# Machine-learning estimates for materials that may not exist (not first-principles results)

Calculations on the (001) BaCaLaBiO6 surface (P-1) (from the bulk band edges) with ML-hybrid DFT (HSE06) yield an ionization potential (IP) of 5.64 eV.
Calculations on the (100) C21H13CdClO4 surface (P-1) (from the bulk band edges) with ML-r2SCAN+rVV10 yield an ionization potential (IP) of 5.99 eV.
Calculations on a dilute Ge dopant in iridium (Fm-3m) with ML-DFT (r2SCAN) yield a solution energy relative to the elemental solute of 0.46 eV.
With ML-r2SCAN+rVV10 with HSE06 band edges, we obtain for F on Se's site in HfSe3 (P21/m) (remark: further charges may be stable) an E(1+/0) - E_VBM of 0.92 eV.
With ML-DFT (r2SCAN), we obtain for YSc5ZnGa2Rh8 (P4/mbm) a bulk elastic modulus of 155 GPa.
With ML-DFT (r2SCAN), we obtain for ScAl2N3 (I4cm) an enthalpy of formation of -1.57 eV per atom.
With ML-hybrid DFT (HSE06), we obtain for Ba2LuCl7 (P21/c) an electronic contribution to the dielectric constant of 3.09.
Calculations on the (114) KAl5P4Te2 surface (I-4m2) with ML-DFT (r2SCAN) yield an ionization potential (IP) of 4.83 eV.
With ML-r2SCAN0, we obtain for K3Ca2SbO6 (C2/m) an estimated electronic band gap of 5.91 eV.
With an ML model of the study of adsorption in HSE06+D4 (starting from r2SCAN's structures), we obtain for the (133) ZrPd2 surface (Fddd) an E_ads(N) from HSE06+D4 of -1.29 eV.
With ML-DFT (r2SCAN), we obtain for YInGa (Pnma) (remark: without LO-TO splitting) a highest Γ-point phonon frequency of 198 cm⁻¹.
Calculations on 3C-SiC(001) contacted by Ho with ML-r2SCAN with HSE06 band edges (remark: this method failed a lab check; 4f levels left out) yield an n-type Schottky barrier of 0.42 eV.
With ML-HSE06+SOC, we obtain for the InSb0.1875As0.8125/In0.4375Al0.1875Ga0.375As0.9375Sb0.0625 heterojunction, pseudomorphic on InP(001) (remark: this method failed a lab check) a VBO (InAs0.8125Sb0.1875 relative to In0.4375Al0.1875Ga0.375As0.9375Sb0.0625) of 0.42 eV.
With ML-DFT (r2SCAN), we obtain for HgAl2O4 (P-1) (remark: without LO-TO splitting) a highest Γ-point phonon frequency of 858 cm⁻¹.
Calculations on Nb3Be2B2 (Immm) with ML-DFT (r2SCAN) yield an electrical resistivity at 300 K of 14.4 uOhm cm.
Calculations on the (001) Mo3SeS2O18 surface (P2_1/c) with ML-r2SCAN+U yield a surface formation energy of 0.14 J/m2.
Calculations on monolayer MoTe2 on NbC(100) with ML-r2SCAN+rVV10 yield a work of adhesion W_adh for rigid separation of 0.74 J/m2.
With ML-HSE06+SOC, we obtain for the Ga0.5625Al0.4375Sb/Al0.6875In0.3125Sb heterojunction, pseudomorphic on InAs(110) (remark: this method failed a lab check) a CBO (In0.3125Al0.6875Sb relative to Al0.4375Ga0.5625Sb) of 0.02 eV.
With ML-DFT (r2SCAN), we obtain for Ba6Si2OS (R-3) (T/K = 300) a k_L (no isotope scattering) of 0.96 W/m-K.
Calculations on Si7H6N4Zn (C2/c) with ML-hybrid DFT (HSE06) yield an electronic contribution to the dielectric constant of 4.12.
Calculations on K2LiFeH6 (P-3m1) (temperature: 300) with ML-DFT (r2SCAN) yield a r2SCAN-BTE orientationally averaged lattice thermal conductivity at 300 K in the isotopically pure limit of 3.4 W/m-K.
With ML-DFT (r2SCAN), we obtain for the (001) Hf2Zr4Ta3Ti9N18 surface (I4mm) a WF of 2.45 eV.
With ML-DFT (r2SCAN), we obtain for the (2-1-16) In3CrZn6 surface (R-3) a surface formation energy of 0.74 J/m2.
Calculations on Si45H28N17W10 glass (ρ = 2.569 g/cm³) with ML-r2SCAN+rVV10 (remark: a learned potential made the glass) yield an elastic modulus (E) of 148 GPa.
With ML-r2SCAN+rVV10 with HSE06 band edges, we obtain for LiBr(100) (Fm-3m) on MnS(100) (Fm-3m) a VBO (LiBr relative to MnS) of -2.01 eV.
With ML-DFT (r2SCAN), we obtain for the (11-2) AgMnPtO6 surface (C2/c) a WF of 6.61 eV.
With ML-DFT (r2SCAN), we obtain for La2ScVS6 (P2_1/c) a r2SCAN-BTE orientationally averaged lattice thermal conductivity at 300 K in the isotopically pure limit of 2.26 W/m-K.
Calculations on KNaTlGaF6 (P42/mmc) with ML-DFT (r2SCAN) yield an electron effective mass of 0.83 m_e.
With ML-DFT (r2SCAN), we obtain for ZnO-GeO2 glass (38 mol% GeO2, balance ZnO) (remark: a learned potential made the glass) an ε_s of 10.9.
Calculations on Si(110) contacted by LaH2 with ML-r2SCAN with HSE06 band edges (remark: this method failed a lab check) yield an n-type Schottky barrier of 0.33 eV.
Calculations on CsTcF6 (R-3m) with ML-DFT (r2SCAN) yield an enthalpy of formation of -2.61 eV per atom.
With ML-DFT (r2SCAN), we obtain for the (10-17) ZrTaB4 surface (R-3m) a surface formation energy of 2.57 J/m2.